formula; theory; remark; estimated Tauc gap [eV]
amorphous Ge–As–Sb–Te (7 at.% Ge, 26 at.% As, 4 at.% Sb and 63 at.% Te); ML-r2SCAN with HSE06's shift; "a learned potential made the glass; this method failed a lab check"; 0.7